Estimates from a network trained on simulations for known or invented materials

We ran ML-r2SCAN with HSE06's shift on amorphous silicon boron oxynitride (Si0.85B0.15O1.784N0.094) (remark: a learned potential made the glass; this method failed a lab check) and found that its estimated Tauc gap is 7.2 eV.
When amorphous Sb20As7Se47Te26 is calculated with ML-r2SCAN+rVV10 (remark: a learned potential made the glass), the Young's modulus is 19 GPa.
We ran ML-DFT (r2SCAN) on Sr2AuIn6 [P-3m1] and found that its plasma frequency is 4.8 eV.
When a (100)-oriented surface of ordered Cs0.875Na0.125Pb [Pa-3] is calculated with ML-r2SCAN+rVV10, the ionization potential is 2.3 eV.
We ran ML-r2SCAN+rVV10 on C11H11N3O3 [P2_1] (remark: without LO-TO splitting) and found that its highest zone-center phonon frequency is 3274 cm⁻¹.
We ran ML-r2SCAN with HSE06 band edges on antisite H on the S sublattice (H_S) in RbPHS3 [P2_1] (in the growth regime where the defect forms most readily) (remark: further charges may be stable) and found that its formation energy with Fermi level in mid gap is 1.5 eV.
We ran ML-r2SCAN+rVV10 on the FeTe bilayer (remark: this method failed a lab check) and found that its work of separation is 0.32 J/m².
We ran ML-r2SCAN+rVV10 on P2Te2O [R-3m] (remark: without LO-TO splitting) and found that its highest zone-center phonon frequency is 548 cm⁻¹.